Surrogate-model predictions for real and hypothetical materials (not first-principles results)

[ML-DD-r2SCANH with spin-orbit coupling] Al5La3O12 garnet: difference between the lowest direct and fundamental band gaps (E_dir − Eg) in DD-r2SCANH = 0.00 eV
[ML-DD-r2SCANH with spin-orbit coupling] Ni2As2O7 (space group #8): difference between the lowest direct and fundamental band gaps (E_dir − Eg) in DD-r2SCANH = 0.06 eV
[ML-DD-r2SCANH with spin-orbit coupling] NbMg2N3 (space group #161): difference between the lowest direct and fundamental band gaps (E_dir − Eg) in DD-r2SCANH = 0.18 eV
[ML-DD-r2SCANH] Al2Be2O5 (space group #8): difference between the lowest direct and fundamental band gaps (E_dir − Eg) in DD-r2SCANH = 0.03 eV
[ML-DD-r2SCANH with spin-orbit coupling] RhLiS2 (space group #11): difference between the lowest direct and fundamental band gaps (E_dir − Eg) in DD-r2SCANH = 0.09 eV
[ML-DD-r2SCANH] AgSr6B6SbO18 (space group #5): difference between the lowest direct and fundamental band gaps (E_dir − Eg) in DD-r2SCANH = 0.21 eV
[ML-DD-r2SCANH with spin-orbit coupling] Ca2GeSe4 (space group Ama2): difference between the lowest direct and fundamental band gaps (E_dir − Eg) in DD-r2SCANH = 0.01 eV
[ML-DD-r2SCANH with spin-orbit coupling] Y2HfO5 (space group Pnma): difference between the lowest direct and fundamental band gaps (E_dir − Eg) in DD-r2SCANH = 0.01 eV